# Machine-learning estimates

With ML-DFT-r2SCAN, we obtain for Co2GeO4 (space group R-3, rhombohedral) an ω_LO,max at Γ of 762 cm-1. With ML-DFT-r2SCAN, we obtain for Ag2MgP2S6 (space group P21/c) an ω_LO,max at Γ of 599 cm-1. Calculations on KScSe2 (space group R-3m, rhombohedral) with ML-r2SCAN+rVV10 yield an ω_LO,max at Γ of 292 cm-1. Calculations on Cs2SiTe2S (space group C2/m, monoclinic) with ML-r2SCAN+rVV10 yield an ω_LO,max at Γ of 529 cm-1. With ML-DFT-r2SCAN, we obtain for MgCdTeSe (space group Pmmm, orthorhombic) an ω_LO,max at Γ of 297 cm-1. Calculations on Cs2ReI6 (space group P21/c, monoclinic) with ML-r2SCAN+rVV10 yield an ω_LO,max at Γ of 174 cm-1. With ML-DFT-r2SCAN, we obtain for Mg3NF3 (space group Pm-3m, cubic) an ω_LO,max at Γ of 687 cm-1. Calculations on Cu2HgGaPS3 (space group P1, triclinic) with ML-DFT-r2SCAN yield an ω_LO,max at Γ of 421 cm-1.